Calculated results with some random noise added

Within approximate HSE06, a Ge_Si substitution paired with an O atom at an interstitial site in diamond cubic Si is found to have a binding energy (positive if they attract) (Fermi level at the conduction band's bottom) of 0.24 eV.
Within approximate HSE06, the Sn_Hf-Ti_Hf pair in monoclinic HfO2 in P21/c is found to have a ε(0/-1) − E_V of 3.75 eV.
Within approximate HSE06, a F_O substitution paired with niobium on the titanium site in anatase TiO2 in I41/amd is found to have a binding energy evaluated at the host's own trapped hole's level of 0.18 eV.
One N atom in place of a host O atom paired with the H interstitial at nearest-neighbour distance in orthorhombic Si2N2O was studied in approximate HSE06, where its neutral-state association energy equals 4.86 eV.
The As_C-V_C pair in C in Fd-3m was studied in approximate HSE06, where its complex binding energy, As_C(+1) + v_C(-2) → As_C–v_C(-1) equals 10.69 eV.
An empty O lattice site adjacent to Ca at a site normally held by Y in cubic Y2O3 was studied in approximate HSE06, where its complex binding energy for total charge +1 equals 1.22 eV.
S on O's site next to interstitial Cu in low quartz (SiO2) was studied in approximate HSE06 (remark: S_O–Cu_i(+2) is lower with its parts further apart), where its association energy for S_O(+1) + Cu_i(+1) → S_O–Cu_i(+2) equals 0.49 eV.
Sb on Ge's site next to a vacancy of Ge in rutile GeO2 in P42/mnm was studied in approximate HSE06 (remark: v_Ge(-4) may not be converged; v_Ge can rearrange into a lower defect), where its Fermi-level-dependent binding energy at the conduction band's bottom equals 2.21 eV.
Within approximate HSE06, substitutional O on the P site paired with O at a site normally held by P at nearest-neighbour distance in zinc-blende GaP in F-43m (remark: the host may rearrange around O_P–O_P(0)) is found to have a neutral complex dissociation energy of 1.6 eV.
Within approximate HSE06, a complex of a Ta atom occupying a Hf site and substitutional Y on the Zr sublattice in HfZrO4 in Pc (an ordered alloy) (remark: some electrons of Ta_Hf–Y_Zr(-4) may be the host's own; some electrons of Ta_Hf(-3) may be the host's own) is found to have a reaction energy gain for Ta_Hf(-3) + Y_Zr(-1) → Ta_Hf–Y_Zr(-4) of -0.28 eV.
Within approximate r2SCAN, mobile interstitial Cl [+1] in zinc-blende InP is found to have a migration barrier (in all three dimensions) of 1.52 eV.
B migration by the vacancy mechanism in SiC in P63mc (4H, on C's site, paired with a vacancy of C, charge +1) was studied in approximate r2SCAN, where its kinetic barrier to long-range diffusion (within the (0 0 1) plane) equals 5.23 eV.
Within approximate r2SCAN, the Mg_Al–V_Al complex [-4] in Al2O3 (θ-phase) is found to have a diffusion barrier (along [0 1 0]) of 2.06 eV.
Within approximate HSE06, Mg on Zr's site next to Mg on Zr's site in monoclinic ZrO2 in P21/c (remark: the host may rearrange around Mg_Zr–Mg_Zr(0); the host may rearrange around Mg_Zr–Mg_Zr(-1)) is found to have a transition level above valence band (0/-1) of 1.63 eV.
Within approximate HSE06, the nearest-neighbour configuration of Al occupying one Ga site and a vacancy on the Zn sublattice in crystalline InGaZnO4, with Ga and Zn ordered in rows (remark: the host may rearrange around Al_Ga–v_Zn(+1); a lower state of Al_Ga–v_Zn(+1) may be missing; Al_Ga–v_Zn can rearrange into a lower defect) is found to have a E_C − ε(+1/-2) of 1.69 eV.
Be at a site normally held by B adjacent to Si on the B sublattice in hexagonal BN was studied in approximate HSE06, where its binding energy, neutral complex from neutral partners equals 3.9 eV.
Zn_Ga + V_Ga complex, q = -4 in zinc-blende GaSb was studied in approximate r2SCAN (remark: The guest and the vacancy have formal charges of one sign, so they may repel, and be kept together only by the definition), where its migration barrier (in all three dimensions) equals 1.83 eV.
Silicon migration by the vacancy mechanism in Nb in Im-3m (bcc, on Nb's site, paired with a vacancy of Nb) was studied in approximate r2SCAN, where its migration energy (in all three dimensions) equals 1.18 eV.
Within approximate HSE06, the nearest-neighbour pair of C occupying one Ge site and Sn occupying one Ge site in diamond-cubic Ge is found to have a charge-neutral pair binding energy of 0.29 eV.
Within approximate r2SCAN, diffusing Ti interstitials, q = +2 in GaAs in F-43m (zinc-blende, unpaired electrons: 2) is found to have a migration barrier (in all three dimensions) of 1.27 eV.
The N_O-N_O complex in tetragonal rutile SnO2 was studied in approximate HSE06, where its thermodynamic charge transition level (0/-1) from the valence band equals 2.2 eV.
Within approximate HSE06, the O_i defect as a nearest neighbour of Si at a site normally held by N in β-Si3N4 (remark: Si_N–O_i(+1) can rearrange into a lower defect; the host may rearrange around Si_N–O_i(+1); Si_N–O_i can rearrange into a lower defect) is found to have a +1/-1 ionization level above the VBM of 2.41 eV.
Within approximate HSE06, a complex of the N-on-O substitution and Fe substituting for Ga at nearest-neighbour separation in β-Ga2O3 is found to have a complex binding energy for total charge 0 of -0.1 eV.
The As_N-As_N complex in wurtzite GaN was studied in approximate HSE06, where its stabilization energy of the pair in As_N(+1) + As_N(+1) → As_N–As_N(+2) equals 1.44 eV.
Within approximate r2SCAN, interstitial Co carrying total charge +1 in rhombohedral YOF (unpaired electrons: 2) (remark: In r2SCAN the search met a form with two or more host atoms on other elements' sites, 1.6 eV under the path's top) is found to have a diffusion barrier (within the (0 0 1) plane) of 2.6 eV.
Within approximate r2SCAN, mobile interstitial Sn in charge state 0 in YF3 (orthorhombic) is found to have a hopping barrier for long-range diffusion (along [0 1 0]) of 1.13 eV.
O on As's site next to a vacancy of As in zinc-blende AlAs in F-43m was studied in approximate HSE06 (remark: the host may rearrange around O_As–v_As(+2); O_As–v_As can rearrange into a lower defect), where its complex binding energy for total charge +2 equals 0.39 eV.